Q: What does ML-r²SCAN+rVV10 shifted to the HSE06 gap give for As1 Hg1 S4 Tl2 in I-42m?
A: The index of refraction n for 589 nm light is 3.22.